Formula	Method	Remark	Predicted Tauc gap [eV]
Ge45As10Te45 glass	ML-r²SCAN with HSE06's shift	a learned potential made the glass; this method failed a lab check	0.4